A fitted model's guesses for known or invented materials:

ML-HSE06 + spin-orbit coupling run on Cd0.9375Mg0.0625S/MgS0.25Se0.5625Te0.1875 interface, strained to InP (001) (remark: this method failed a lab check) finished: hole barrier from the first layer into the second = -0.4 eV
ML-HSE06 + spin-orbit coupling run on In0.0625Ga0.9375N/Mg0.0625Zn0.9375O interface, strained to Mg0.1875Zn0.8125O (0001) (remark: this method failed a lab check) finished: hole barrier from the first layer into the second = 0.0 eV
ML-HSE06 + spin-orbit coupling run on In0.6875Ga0.3125As/aluminum arsenide interface, strained to GaAs (001) (remark: this method failed a lab check) finished: hole barrier from the first layer into the second = 0.8 eV
ML-HSE06 + spin-orbit coupling run on ZnS0.3125Te0.6875/In0.75Ga0.25As0.3125P0.6875 interface, strained to InP (001) (remark: this method failed a lab check) finished: hole barrier from the first layer into the second = 0.0 eV
ML-HSE06 + spin-orbit coupling run on In0.375Ga0.625Sb/In0.375Ga0.625As0.25Sb0.75 interface, strained to In0.625Ga0.375As (001) (remark: this method failed a lab check) finished: hole barrier from the first layer into the second = 0.2 eV
ML-HSE06 + spin-orbit coupling run on AlAs0.875Sb0.125/silicon interface, strained to AlAs0.25P0.75 (001) (remark: this method failed a lab check) finished: hole barrier from the first layer into the second = 0.1 eV
ML-HSE06 + spin-orbit coupling run on Al0.25Ga0.75As0.8125P0.1875/gallium phosphide interface, strained to GaAs (001) (remark: this method failed a lab check) finished: hole barrier from the first layer into the second = 0.1 eV
ML-HSE06 + spin-orbit coupling run on InAs/In0.125Al0.625Ga0.25As0.625Sb0.375 on GaSb(001) (remark: this method failed a lab check) finished: hole barrier from the first layer into the second = -0.2 eV
ML-HSE06 + spin-orbit coupling run on In0.75Al0.25As0.625P0.375/Zn0.3125Cd0.6875Se0.875Te0.125 interface, strained to InP (110) (remark: this method failed a lab check) finished: hole barrier from the first layer into the second = 0.3 eV
ML-HSE06 + spin-orbit coupling run on In0.125Al0.125Ga0.75As0.625P0.375/In0.25Al0.75As0.4375P0.5625 on In0.0625Al0.9375P(001) (remark: this method failed a lab check) finished: hole barrier from the first layer into the second = 0.4 eV
ML-HSE06 + spin-orbit coupling run on In0.4375Al0.3125Ga0.25P/In0.125Ga0.875P interface, strained to InAs0.5625P0.4375 (001) (remark: this method failed a lab check) finished: hole barrier from the first layer into the second = -0.3 eV
ML-HSE06 + spin-orbit coupling run on In0.5625Ga0.4375P/Hg0.1875Mg0.8125S interface, strained to In0.25Ga0.75As (001) (remark: this method failed a lab check) finished: hole barrier from the first layer into the second = 1.4 eV
ML-HSE06 + spin-orbit coupling run on In0.25Al0.0625Ga0.6875Sb/zinc telluride interface, strained to InAs (001) (remark: this method failed a lab check) finished: hole barrier from the first layer into the second = 0.8 eV
ML-HSE06 + spin-orbit coupling run on In0.625Ga0.375As0.6875P0.3125/zinc telluride interface, strained to AlAs0.25Sb0.75 (110) (remark: this method failed a lab check) finished: hole barrier from the first layer into the second = 0.1 eV
ML-HSE06 + spin-orbit coupling run on In0.6875Al0.3125As0.5P0.5/AlAs0.4375Sb0.5625 interface, strained to In0.375Al0.625As (001) (remark: this method failed a lab check) finished: hole barrier from the first layer into the second = -0.5 eV
ML-HSE06 + spin-orbit coupling run on In0.9375Ga0.0625As/Al0.5625Ga0.4375As interface, strained to GaSb (001) (remark: this method failed a lab check) finished: hole barrier from the first layer into the second = 0.0 eV
ML-HSE06 + spin-orbit coupling run on In0.375Ga0.625As0.8125Sb0.1875/InAs0.8125P0.1875 on GaSb(110) (remark: this method failed a lab check) finished: hole barrier from the first layer into the second = 0.3 eV
ML-HSE06 + spin-orbit coupling run on In0.1875Ga0.8125As/indium phosphide interface, strained to GaAs (001) (remark: this method failed a lab check) finished: hole barrier from the first layer into the second = 0.4 eV
ML-HSE06 + spin-orbit coupling run on In0.125Ga0.875As/Hg0.5Zn0.5S interface, strained to GaAs (110) (remark: this method failed a lab check) finished: hole barrier from the first layer into the second = 1.1 eV
ML-HSE06 + spin-orbit coupling run on Si0.46875Ge0.53125/Si0.53125Ge0.46875 on Si(001) (remark: this method failed a lab check) finished: hole barrier from the first layer into the second = 0.1 eV
ML-HSE06 + spin-orbit coupling run on In0.4375Ga0.5625Sb/In0.4375Al0.5625As0.3125Sb0.6875 interface, strained to In0.4375Al0.5625Sb (001) (remark: this method failed a lab check) finished: hole barrier from the first layer into the second = 0.3 eV
ML-HSE06 + spin-orbit coupling run on Cd0.0625Mg0.9375S/GaAs0.0625Sb0.9375 interface, strained to InAs (110) (remark: this method failed a lab check) finished: hole barrier from the first layer into the second = -2.3 eV
ML-HSE06 + spin-orbit coupling run on Ge0.96875Sn0.03125/gallium arsenide interface, strained to GaAs0.4375Sb0.5625 (110) (remark: this method failed a lab check) finished: hole barrier from the first layer into the second = 0.5 eV
ML-HSE06 + spin-orbit coupling run on Al0.0625Ga0.9375Sb/In0.125Al0.3125Ga0.5625Sb interface, strained to GaSb (001) (remark: this method failed a lab check) finished: hole barrier from the first layer into the second = 0.1 eV
ML-HSE06 + spin-orbit coupling run on Al0.5Ga0.5N/In0.1875Al0.8125N interface, strained to GaN (0001) (remark: this method failed a lab check) finished: hole barrier from the first layer into the second = 0.0 eV
ML-HSE06 + spin-orbit coupling run on GaAs0.4375Sb0.5625/In0.375Al0.625As0.875Sb0.125 interface, strained to In0.4375Ga0.5625As (001) (remark: this method failed a lab check) finished: hole barrier from the first layer into the second = 0.6 eV
ML-HSE06 + spin-orbit coupling run on In0.375Ga0.625As0.8125Sb0.1875/In0.875Al0.125As0.25P0.75 interface, strained to InP (110) (remark: this method failed a lab check) finished: hole barrier from the first layer into the second = 0.6 eV
ML-HSE06 + spin-orbit coupling run on GaAs/Cd0.25Mg0.75S0.375Se0.625 on GaAs(001) (remark: this method failed a lab check) finished: hole barrier from the first layer into the second = 1.6 eV
ML-HSE06 + spin-orbit coupling run on In0.8125Al0.1875As0.875Sb0.125/In0.125Al0.5625Ga0.3125As0.5Sb0.5 interface, strained to GaSb (001) (remark: this method failed a lab check) finished: hole barrier from the first layer into the second = -0.1 eV
ML-HSE06 + spin-orbit coupling run on gallium nitride/In0.0625Al0.9375N interface, strained to GaN (10−10) (remark: this method failed a lab check) finished: hole barrier from the first layer into the second = 0.5 eV
ML-HSE06 + spin-orbit coupling run on Si0.84375Ge0.15625/Si0.125Ge0.84375Sn0.03125 interface, strained to Si0.78125Ge0.21875 (001) (remark: this method failed a lab check) finished: hole barrier from the first layer into the second = -0.8 eV
ML-HSE06 + spin-orbit coupling run on In0.3125Ga0.6875P/GaAs0.3125P0.6875 interface, strained to In0.5Ga0.5P (001) (remark: this method failed a lab check) finished: hole barrier from the first layer into the second = -0.2 eV